Calculated results with some random noise added

{"compound": "monoclinic HfO2", "space_group": "P21/c", "system": "extra H atom between lattice sites next to F occupying one O site", "method": "approximate HSE06", "transition level for 0/-2 relative to the VBM [eV]": 5.67}